Machine-learning estimates for known or invented materials (not first-principles results).

We ran ML-DFT-r2SCAN on the Sr-La-Zn-Pt compound Sr$_{21}$LaZn$_7$Pt$_{21}$ (P321) and found that its intensity reflection coefficient at 650 nm is 50 %.

We ran ML-DFT-r2SCAN on Hf$_3$ON (I4/mmm) and found that its intensity reflection coefficient at 650 nm is 54 %.

When Y6Mo3TeS2 (C2/m) is calculated with ML-r²SCAN+rVV10, the intensity reflection coefficient at 650 nm is 45 %.

When CaNiZn2 (Cmcm) is calculated with ML-DFT-r2SCAN, the intensity reflection coefficient at 650 nm is 66 %.

We ran ML-DFT-r2SCAN on Ca9Mg6Ti14Ga9Rh2 (P-4m2) and found that its intensity reflection coefficient at 650 nm is 55 %.

When the Ca-Au-Sn compound Ca$_2$Au$_4$Sn$_3$ (Cmce) is calculated with ML-DFT-r2SCAN, the intensity reflection coefficient at 650 nm is 68 %.

We ran ML-DFT-r2SCAN on the Pd-Zn-Hf compound Pd$_2$ZnHf$_6$ (C2/m) and found that its intensity reflection coefficient at 650 nm is 57 %.

When the Ni-Au compound NiAu$_3$ (P4/mmm) is calculated with ML-DFT-r2SCAN, the intensity reflection coefficient at 650 nm is 67 %.

When lead tantalum selenide (PbTa$_4$Se$_8$) (R$\bar{3}$m) is calculated with ML-DFT-r2SCAN, the intensity reflection coefficient at 650 nm is 34 %.

When yttrium cadmium zirconium carbide (Y$_2$CdZrC) (P4/mmm) is calculated with ML-DFT-r2SCAN, the intensity reflection coefficient at 650 nm is 45 %.

We ran ML-DFT-r2SCAN on strontium lithium phosphide (Sr$_2$Li$_6$P$_5$) (I4/mmm) and found that its intensity reflection coefficient at 650 nm is 23 %.

When barium platinum phosphide (BaPt$_4$P) (C2/m) is calculated with ML-DFT-r2SCAN, the intensity reflection coefficient at 650 nm is 54 %.

We ran ML-DFT-r2SCAN on the V-Pd-Cu compound VPd$_4$Cu (Pmmm) and found that its intensity reflection coefficient at 650 nm is 67 %.

We ran ML-DFT-r2SCAN on SrLaNi8N2 (P6/mmm) and found that its intensity reflection coefficient at 650 nm is 52 %.

When hafnium zirconium niobium phosphide (HfZr$_2$Nb$_9$P$_4$) (P$\bar{3}$) is calculated with ML-DFT-r2SCAN, the intensity reflection coefficient at 650 nm is 57 %.

When Y2Pt3Sn2 (Pbam) is calculated with ML-DFT-r2SCAN, the intensity reflection coefficient at 650 nm is 52 %.